Values estimated by a neural network for materials that may not exist (not first-principles results).

ML-r²SCAN, quasi-harmonic to first order run on Lu7InW4O24 in P2/c finished: mean linear thermal expansion at 300 K by r2SCAN = 7.3 10⁻⁶/K
ML-r²SCAN+rVV10 run on Sn3Y2LaSe6S (112) in P4/mmm finished: work function = 3.93 eV
ML-r²SCAN+U+rVV10 and HSE06 run on RuNi2Na3O6 in C2/m finished: electronic permittivity = 4.79
ML-r²SCAN+U run on Ga2PdO4 in Imma finished: mean electron mass = 0.84 electron masses
ML-HSE06 run on amorphous SiO2-MgO-Ta2O5-Al2O3 (molar ratio 51.2:29.8:13.7:5.4) (remark: a learned potential made the glass) finished: estimated gap with tail states = 5.14 eV
ML-r²SCAN run on Ca2Al in Pnma, (010) surface finished: surface energy = 0.70 J/m²
ML-r²SCAN run on Ag4Ni9Ta3O6 (211) in Pm-3m finished: work function = 4.44 eV
ML-r²SCAN run on a-SiO2/a-HfO2 interface with Be–Nb oxide interlayer (cation ratio 50:50) (remark: a learned potential made the glass; this method failed a lab check; the HfO2 is largely crystalline) finished: threshold shift = -0.029 V
ML-r²SCAN+rVV10 run on monolayer Bi2Se3 on Cu(110) finished: unrelaxed work of separation = 1.64 J/m²
ML-r²SCAN+U run on Ba2NiPoO6 in C2/m, neutral Po vacancy, Po-rich finished: defect formation energy = 7.07 eV
ML-r²SCAN, quasi-harmonic to first order run on MnRa2O4 in Pnma finished: mean linear thermal expansion at 300 K by r2SCAN = 15.6 10⁻⁶/K
ML-r²SCAN+rVV10 run on BaRbP in P-62m finished: estimated band gap = 0.90 eV